Surrogate-model predictions

Within ML-r2SCAN+rVV10, Pm(0001) on top of Mo3B2(110) is found to have a work per unit area to separate the interface into two free surfaces of 3.84 J m⁻².

Within ML-r2SCAN+rVV10, Al(001) on Si-ended Mo3Si(110) (A15 structure) (remark: this method has passed no lab check, and failed one on pairs that react) is found to have a reversible work per unit area to separate the interface into two free surfaces of 2.45 J m⁻².

Pn-3m SiC2N4(100) on F-43m ScPdSb(110) was studied in ML-r2SCAN+rVV10, where its work per unit area to separate the interface into two free surfaces equals 1.21 J m⁻².

trigonal silicon nitride (10-10) on top of zirconium oxysulfide (100) was studied in ML-r2SCAN+rVV10, where its work per unit area to separate the interface into two free surfaces equals 2.39 J m⁻².

cesium lead chloride (110) on top of Cu2HgGeS4(001) was studied in ML-r2SCAN+rVV10, where its work per unit area to separate the interface into two free surfaces equals 0.29 J m⁻².

Within ML-r2SCAN+rVV10, chromium(110) on top of dihafnium sulfide (0001) is found to have a work per unit area to separate the interface into two free surfaces of 3.41 J m⁻².

Ta2Te3(20-1) on top of HfMo2(111) was studied in ML-r2SCAN+rVV10, where its work per unit area to separate the interface into two free surfaces equals 1.8 J m⁻².

Within ML-r2SCAN+rVV10, ZrW2(110) on top of hafnium oxide (010) (Pbca) (remark: this method failed a lab check: work of separation) is found to have a work per unit area to separate the interface into two free surfaces of 2.64 J m⁻².